Surrogate-model predictions

Crystal	Space group	System	Functional	Remark	(-2/-3) level measured from the valence band maximum [eV]
o-HfO2	Pca21	Y substituting for Hf next to a V_Hf vacancy	ML-predicted HSE06	shallow levels aren't counted	2.01